Neural-network predictions (not simulated directly)

* monolayer GeSe supported on Hf(0001): ML-r²SCAN+rVV10 with HSE06 band edges (remark: this method failed a lab check) ΦBn 1.15 eV
* a-SiO2–ZrSb interface: ML-r2SCAN (remark: a learned potential made the glass; this method failed a lab check) eWF 4.18 eV
* ZnS0.1875Se0.3125Te0.5/CdTe heterojunction, pseudomorphic on InSb(110): ML-HSE06+SOC (remark: this method failed a lab check) conduction-band edge of CdTe above that of ZnS0.1875Se0.3125Te0.5 0.52 eV
* crystalline Mo3W on amorphous HfO2 with 4.5 O/nm² between them: ML-r2SCAN (remark: a learned potential made the glass) work of separation with slabs frozen at the interface geometry 2.97 J m-2